In place of calculations or measurements, all entries below give a machine-learned model's estimate of what the named method would yield. Some random noise has been added.

If surrogate hybrid DFT (HSE06) is used for the nearest-neighbour pair of Nb substituting for Te and Sb occupying one Mo site in 1L-MoTe2, the resulting association energy (energy released on pairing, with all species neutral) is about 1.3 eV.
The surrogate hybrid DFT (HSE06) binding energy of the complex for neutral defects (energy released on pairing) for Li incorporated on the Ti sublattice next to a N interstitial defect in anatase TiO<sub>2</sub> (I4<sub>1</sub>/amd) is 2.1 eV.
The Eb (neutral pair from neutral constituents, positive if bound) for the S(i)–Br(O) center in zinc oxide, according to surrogate hybrid DFT (HSE06), is about 0.8 eV.
The short answer is that the surrogate hybrid DFT (HSE06) pairing energy (neutral defects, energy released on pairing) for a complex of a Ca substitutional on Al and Ru at an interstitial site in alpha-alumina is 6.44 eV.
Next is the germanium vacancy adjacent to nickel replacing germanium in rutile GeO₂ (P4₂/mnm), where surrogate hybrid DFT (HSE06) puts the binding energy (positive if they attract) (between neutral defects) at 0.6 eV.
This section concerns Se_O-Ni_Si in HfSiO4 (hafnium orthosilicate) (#141), whose E_bind (energy released on pairing) for neutral pair from neutral constituents in surrogate hybrid DFT (HSE06) is 2.0 eV.
The table lists the surrogate hybrid DFT (HSE06) association energy (positive means attraction) for neutral pair from neutral constituents for interstitial Hf next to interstitial Hf in 4H-SiC (P63mc) as 2.80 eV.
With surrogate hybrid DFT (HSE06), the binding energy (positive if they attract) (between neutral defects) for Sb on O's site next to interstitial Na in rutile SnO2 (P42/mnm) is 0.2 eV.
For As substituting for N complexed with Li substituting for Si (AsN–LiSi) in β-Si₃N₄, the surrogate hybrid DFT (HSE06) pairing energy (isolated defects minus complex) for neutral defects is 4.3 eV.
Property: defect-pair binding energy; system: a single Hf atom replacing W and a single Mn adatom side by side in 1L-WS2 (remark: all defects neutral); surrogate hybrid DFT (HSE06) value: 2.36 eV.
With the surrogate hybrid DFT (HSE06) functional, the neutral binding energy (referenced to the two isolated neutral defects, positive if pairing is favoured) for the nearest-neighbour configuration of an extra Zn atom on the monolayer and a single Re atom replacing W in 1L-WSe2 works out to 1.93 eV.
If surrogate hybrid DFT (HSE06) is used for the P-W pair (P(Ti)–Wᵢ) in rutile TiO₂, the resulting binding energy of the complex (neutral defects, energy released on pairing) is 1.6 eV.
Within surrogate hybrid DFT (HSE06), the pairing energy (isolated neutral defects minus neutral pair, positive if bound) for 1L-MoTe2 with an adsorbed Cu atom sitting right next to an adsorbed W atom comes to 0.8 eV.
The binding energy (positive if they attract) (between neutral defects) obtained with surrogate hybrid DFT (HSE06) for Li on B's site next to interstitial Li in BN (F-43m) is about 5.2 eV.
Within surrogate hybrid DFT (HSE06), the binding energy (> 0 is attractive) for neutral defects for the Al_i–Sc_i pair in CuAu-I ordered InGaAs2 (P-4m2, ordered arrangement of the alloy atoms) comes to about 0.64 eV.
Result for a pair made of an O monovacancy and an interstitial Ag atom in cubic scandia (Ia-3), surrogate hybrid DFT (HSE06) level, pairing energy for neutral pair from neutral constituents (> 0 is attractive): 2.89 eV.
Here the pair binding energy (neutral charge states, negative if unbound) for the first-neighbour pair formed by vanadium occupying one Te site and the Sn_Te substitutional defect in 1L-MoTe2 is given by surrogate hybrid DFT (HSE06) as 1.0 eV.
